Surrogate-model predictions

Task: estimate the ML-estimated HSE06 hybrid DFT result for Lu on Hf's site next to P on O's site in monoclinic HfO2 (P21/c).
Answer: E_bind (neutral defects, isolated defects minus complex) 2.57 eV

Task: estimate the ML-predicted HSE06 hybrid DFT result for a complex of the N interstitial and a substitutional Pd impurity in Ge.
Answer: E_bind ((Pd_Ge–N_i) (q = 0) formed from Pd_Ge (q = 0) + N_i (q = 0), isolated defects minus complex) 1.19 eV

Q: What does ML-estimated HSE06 hybrid DFT give for a complex of a Pd atom occupying a Si lattice site and an As atom occupying a Si lattice site in 3C-SiC (F-43m)?
A: The E_bind (neutral defects, isolated defects minus complex) is 1.72 eV.

Task: estimate the estimated HSE06 hybrid DFT result for a complex of a P atom occupying an O lattice site and a La atom occupying a Ti lattice site in tetragonal SrTiO3.
Answer: E_bind ((La_Ti–P_O) (q = 0) formed from La_Ti (q = -1) + P_O (q = +1), isolated defects minus complex) 0.25 eV

Q: What does surrogate HSE06 hybrid DFT give for a complex of a Cu atom occupying an In lattice site and a Cd atom occupying an In lattice site in InP?
A: The E_bind (neutral defects, isolated defects minus complex) is 0.34 eV.

Q: What does ML-estimated HSE06 hybrid DFT give for a complex of the O interstitial and a Zr atom occupying a Si lattice site in beta-Si3N4 (P6_3/m)?
A: The E_bind ((Zr_Si–O_i) (q = 0) formed from Zr_Si (q = 0) + O_i (q = 0), isolated defects minus complex) is 0.95 eV.

Task: estimate the ML-HSE06 hybrid DFT result for a complex of the Na interstitial and the Cr interstitial in Si.
Answer: E_bind (neutral defects, isolated defects minus complex) 0.3 eV

Task: estimate the ML-predicted HSE06 hybrid DFT result for a complex of a S atom occupying an O lattice site and a Ca atom occupying a Ge lattice site in tetragonal GeO2.
Answer: E_bind ((Ca_Ge–S_O) (q = -1) formed from Ca_Ge (q = -1) + S_O (q = 0), isolated defects minus complex) 0.95 eV

Task: estimate the ML-predicted HSE06 hybrid DFT result for a complex of the Fe interstitial and a Ge atom occupying a Si lattice site in α-quartz SiO2 (P3_221).
Answer: E_bind ((Ge_Si–Fe_i) (q = +1) formed from Ge_Si (q = 0) + Fe_i (q = +1), isolated defects minus complex) 0.13 eV

Task: estimate the ML-HSE06 hybrid DFT result for Fe on Al's site next to W on Al's site in wurtzite AlN (P63mc) (remark: shallow levels aren't counted).
Answer: (-/0) charge transition level above the VBM 4.34 eV

Q: What does ML-predicted HSE06 hybrid DFT give for Ba on Ga's site next to Fe on Ga's site in wurtzite GaN (P63mc)?
A: The E_bind (neutral defects, isolated defects minus complex) is 0.44 eV.

Task: estimate the surrogate r2SCAN meta-GGA result for interstitial As (As_i) diffusion in diamond-cubic C (charge state 0).
Answer: migration barrier 4.21 eV

Task: estimate the ML-predicted HSE06 hybrid DFT result for a complex of a Mg atom occupying a Zr lattice site and a Ba atom occupying a Zr lattice site in monoclinic ZrO2.
Answer: E_bind ((Ba_Zr–Mg_Zr) (q = -4) formed from Ba_Zr (q = -2) + Mg_Zr (q = -2), isolated defects minus complex) -0.26 eV

Q: What does ML-estimated r2SCAN meta-GGA give for interstitial I (I_i) diffusion in ZnO (charge state +1)?
A: The migration barrier is 0.61 eV.

Q: What does estimated HSE06 hybrid DFT give for a complex of a Ti atom occupying a Hf lattice site and a Li atom occupying a Hf lattice site in HfZrO4 (Pc) (ordered alloy phase)?
A: The E_bind (neutral defects, isolated defects minus complex) is 0.36 eV.

Task: estimate the ML-predicted HSE06 hybrid DFT result for interstitial Au (Au_i) diffusion in zinc-blende BN (charge state -1).
Answer: migration barrier 2.41 eV

Task: estimate the ML-HSE06 hybrid DFT result for a complex of a Si atom occupying a Se lattice site and a P atom occupying a Se lattice site in 2H-WSe2.
Answer: E_bind ((P_Se–Si_Se) (q = -2) formed from P_Se (q = -1) + Si_Se (q = -1), isolated defects minus complex) -0.19 eV

Q: What does ML-estimated HSE06 hybrid DFT give for a complex of the Cu interstitial and a Mg atom occupying an Y lattice site in bixbyite Y2O3?
A: The E_bind ((Mg_Y–Cu_i) (q = 0) formed from Mg_Y (q = -1) + Cu_i (q = +1), isolated defects minus complex) is 0.77 eV.

Task: estimate the ML-predicted HSE06 hybrid DFT result for a complex of a Si vacancy defect and a Mg atom occupying a Ge lattice site in zinc-blende SiGe (ordered alloy phase).
Answer: E_bind ((Mg_Ge–Vac_Si) (q = -1) formed from Mg_Ge (q = -2) + Vac_Si (q = +1), isolated defects minus complex) 1.8 eV

Task: estimate the ML-HSE06 hybrid DFT result for Ca on In's site next to Zn on In's site in bixbyite In2O3 (Ia-3).
Answer: E_bind ((Ca_In–Zn_In) (q = 0) formed from Ca_In (q = 0) + Zn_In (q = 0), isolated defects minus complex) 1.09 eV

Q: What does surrogate HSE06 hybrid DFT give for a complex of a Hf atom occupying an Al lattice site and an As atom occupying an Al lattice site in θ-Al2O3?
A: The E_bind ((As_Al–Hf_Al) (q = -3) formed from As_Al (q = -2) + Hf_Al (q = -1), isolated defects minus complex) is 0.74 eV.

Q: What does surrogate r2SCAN meta-GGA give for interstitial Si (Si_i) diffusion in rhombohedral LaAlO3 (charge state +2)?
A: The migration barrier is 1.72 eV.

Task: estimate the estimated HSE06 hybrid DFT result for a complex of a Li atom occupying a Ga lattice site and an In atom occupying a Ga lattice site in monoclinic Ga2O3.
Answer: E_bind ((In_Ga–Li_Ga) (q = -2) formed from In_Ga (q = 0) + Li_Ga (q = -2), isolated defects minus complex) 0.04 eV

Q: What does estimated HSE06 hybrid DFT give for a complex of a Sb atom occupying a Mg lattice site and an I atom occupying an O lattice site in MgO?
A: The E_bind ((I_O–Sb_Mg) (q = 0) formed from I_O (q = +1) + Sb_Mg (q = -1), isolated defects minus complex) is 1.21 eV.

Q: What does surrogate HSE06 hybrid DFT give for In on Ga's site next to La on Ga's site in zinc-blende GaAs (F-43m)?
A: The E_bind (neutral defects, isolated defects minus complex) is -0.03 eV.